Crystal & Space group & Case & Functional & Surface energy σ [J m-2] \\
\hline
Ba$_{2}$MgAs$_{2}$ (barium magnesium arsenide) & P2$_{1}$/c, #14 & (100) facet & ML-r2SCAN+rVV10 & 0.64 \\